All results below come from a machine-learned surrogate that estimates what the named method would give; none is a calculation or measurement. Some random noise has been added.

With exchange and correlation described by ML-predicted r2SCAN+rVV10, the relaxed separation work for RuAl(110) on VC(110) (rock salt structure) with 12.4 atoms of F per square nanometre where the two meet (remark: this method has passed no lab check, and failed one on pairs that react) is 2.0 J/m².
Density functional theory with ML-predicted r2SCAN puts the work of separation (relaxed, with the impurity staying on whichever surface gives the lower energy) for Ru(0001) bonded to rhombohedral perovskite-type LaAlO3(10-10) with O impurities at 1.3e15 cm⁻² in between (remark: not checked against measurements) at about 0.5 J/m2.
For In(101) deposited over C at a dose of 1.1e15 cm^-2 on CrB-type VB(111) (remark: this method has passed no lab check, and failed one on pairs that react), the ML-predicted r2SCAN+rVV10 relaxed separation energy per unit area is 0.6 J/m2.
Applied to one B atom in place of a host Si atom at the interface of Zr2Cu on Si(111) (remark: an idealized interface), ML-predicted r2SCAN gives the segregation energy (energy change on moving the dopant from inside the semiconductor to its most stable interface site) as -1.5 eV.
If you need the relaxed interfacial work of separation for an interface holding an amount of S equivalent to 1.00 ML between Ir(001) and rhombohedral perovskite-type LaAlO3(11-20) (remark: not checked against measurements), ML-predicted r2SCAN gives 0.2 J/m².
For the Mo_i defect at the interface of Si(111) with an overlayer of Pt2Ge (remark: an idealized interface), we find the ML-predicted r2SCAN interface segregation energy to be -1.8 eV.
Q: What is the ML-predicted r2SCAN segregation energy for one Se atom in place of a host Si atom where GdSi2 (ThSi2 type) meets Si(110) (remark: an idealized interface)? A: -3.07 eV.
Question: For a vacancy decorated with three Mg on adjacent substitutional sites in Si (Fd-3m) after capturing interstitial Pt, what is the interstitial trapping energy (energy before capture minus energy after, neutral charge states throughout) in ML-predicted HSE06? Answer: about 2.9 eV.
[ML-predicted HSE06] The neutral-pair binding energy for the Be-on-Ge substitution next to Li substituting for Ge in SiGe, ordered as zinc blende (the real alloy is random) is 0.5 eV.
